| Crystal | Symmetry | Theory | Static k value |
|---|---|---|---|
| Ag2MgGeSe4 | Pc | ML-r2SCANh | 8.8 |
| MnAl2Pt2(SO4)6 | R-3 | ML-r2SCAN+U and HSE06 | 6.40 |
| CsVInF5 | I4/mcm | ML-r2SCAN meta-GGA | 18.5 |
| Sc4CuO7 | Fm-3m | ML-r2SCAN and HSE06 | 20.7 |
| Ca5Al2Ge2N8 | Pbcn | ML-r2SCAN meta-GGA | 17.0 |
| Ba2LuZrHO5 | Pmma | ML-r2SCAN meta-GGA | 27.3 |
| Na2CeAcSe4 | P2/m | ML-r2SCAN+rVV10 | 12.9 |
| Cd3Br2 | Fddd | ML-r2SCAN meta-GGA | 13.8 |
| IrAsS | P213 | ML-r2SCAN meta-GGA | 16.8 |
| Sr(H2AsO2)2 | C2/c | ML-r2SCAN and r2SCAN+rVV10 | 5.79 |
| BaAg2Se2 | C2/c | ML-r2SCAN and r2SCAN+rVV10 | 14.1 |
| ZrNbO3N | P-1 | ML-HSE06 hybrid DFT | 23.5 |
| Sr3ZnC4O12 | Pm | ML-r2SCAN meta-GGA | 8.5 |
| HfZr2Te3S12 | C2/m | ML-r2SCAN and r2SCAN+rVV10 | 51.7 |
| SrCaAgF5 | Pna21 | ML-r2SCAN meta-GGA | 8.3 |
| PbSO3 | I-42d | ML-r2SCAN meta-GGA | 31.9 |
| ScNdO4 | C2/c | ML-r2SCAN meta-GGA | 17.3 |
| CaMgO2 | Pmmn | ML-r2SCAN meta-GGA | 21.6 |
| ZnCo4W3Se5S6 | I-4m2 | ML-r2SCANh | 8.2 |
| CaBeO2 | P212121 | ML-r2SCAN+U and HSE06 | 11.1 |
| MgF2 | P42/mnm | ML-r2SCAN meta-GGA | 5.07 |
| LaAg2SbTe4 | P2/m | ML-r2SCAN meta-GGA | 81 |
| ordered Mg0.5Zn0.5S | I-42d | ML-r2SCAN meta-GGA | 7.4 |
| Sr3Si6O12N2 | P-1 | ML-r2SCAN meta-GGA | 8.4 |